A fitted model's guesses for materials that may not exist.

ML-r2SCAN+rVV10 with HSE06 band edges predicts that monolayer SnSe2 in contact with NiSi2(111) (remark: this method failed a lab check) has an n-type SBH of 0.02 eV.